Provenance: each value below was estimated by a machine-learned model emulating the named method, and none was calculated or measured. Some random noise has been added.

Q: What is the ML-estimated r2SCAN relaxed work of separation (cost per unit area of detaching the film, with the impurity on the more favourable face) for Ga (010)/TiO<sub>2</sub> (110) (rutile structure) with 4.4 P atoms per square nanometre between film and substrate (remark: not checked against measurements)? A: 0.4 J/m².
[ML-estimated HSE06] The association energy (energy released on pairing) for neutral pair from neutral constituents for a Zrᵢ-Y_Si pair in zinc-blende SiGe (F-43m, cubic, an ordered alloy) is 2.00 eV.
Based on ML-estimated HSE06, the binding energy for neutral defects (isolated defects minus complex) for an interstitial C atom paired with a B substitutional in diamond-cubic Ge (Fd-3m, no. 227) is estimated at 2.6 eV.
Method: ML-estimated HSE06; property: E_b for neutral pair from neutral constituents (energy released on pairing); structure: the beryllium–carbon complex (Be_Ge–C_Ge) in zinc-blende SiGe (an ordered alloy); value: 0.0 eV.
Within the ML-estimated HSE06 approximation, the capture energy (drop in energy on adding one neutral interstitial to the neutral cluster) for a single Ta interstitial attached to a monovacancy with three Mg substituted in its first shell in diamond cubic Si (Fd-3m) takes the value 2.8 eV.
In the case of interstitial O in the interfacial region of alpha-FeSi<sub>2</sub>/Si (001) (remark: an idealized interface), the segregation energy (negative when the best interface site is more stable than a site inside the semiconductor) from ML-estimated r2SCAN is -0.5 eV.
With ML-estimated HSE06, the pairwise binding energy for a single H atom replacing S directly beside an adsorbed Zr atom in 1L WS<sub>2</sub> (remark: all defects neutral) is 3.18 eV.
Density functional theory with ML-estimated r2SCAN puts the interface segregation energy (referenced to the dopant inside the semiconductor, negative if the best interface site attracts it) for Sn on a host lattice site at an interface site in the Lu/Si (110) stack (remark: an idealized interface) at -0.8 eV.
For the Sn–Au complex (Sn_{In}–Auᵢ) in indium gallium zinc oxide InGaZnO₄ (P2/m, an ordered alloy), the E_b (positive means attraction) for neutral pair from neutral constituents at the ML-estimated HSE06 level of theory is 0.61 eV.
The ML-estimated r2SCAN+rVV10 data give the relaxed work of adhesion for an interface holding H at a coverage of 1/2 ML between Re (0001) and TiC (110) (rock salt structure) (remark: this method has passed no lab check, and failed one on pairs that react) as 4.12 J/m².
Turning to Te substituting for Si at the SiGe (001) face beneath a layer of RhSi (remark: an idealized interface), the ML-estimated r2SCAN segregation energy per dopant atom amounts to -1.9 eV.
With exchange and correlation described by ML-estimated r2SCAN+rVV10, the relaxed film-substrate work of separation for the In (101)/Mo<sub>2</sub>N (100) (anti-anatase structure) interface after the addition of B at a dose of 8.9e14 cm^-2 (remark: this method has passed no lab check, and failed one on pairs that react) is 1.4 J/m².
Here the relaxed separation work (lower of the values for leaving the impurity on the film or on the substrate) for B-terminated ZrB<sub>2</sub> (0001) (aluminium diboride structure) coated with Ru (0001), with 7.7 N atoms per square nanometre at the boundary (remark: this method has passed no lab check, and failed one on pairs that react) is given by ML-estimated r2SCAN+rVV10 as 3.04 J/m².
Result for the Sb (0001)/ZnO (10-10) (wurtzite structure) interface with F at a dose of 3.0e14 cm^-2 (remark: not checked against measurements), ML-estimated r2SCAN level, relaxed film-substrate work of separation: about 0.6 J/m².
For the segregation energy per dopant atom for one Mo atom in an interstitial position at the interface that SiGe (001) forms with Ru<sub>2</sub>Si (Co2Si type) (remark: an idealized interface), the ML-estimated r2SCAN value is -2.21 eV.
Next is a complex of lanthanum substituting for silicon and rhenium substituting for silicon (LaSi–ReSi) in zinc-blende SiGe (an ordered alloy), where ML-estimated HSE06 puts the binding energy Eb (> 0 is attractive) for neutral pair from neutral constituents at 1.2 eV.
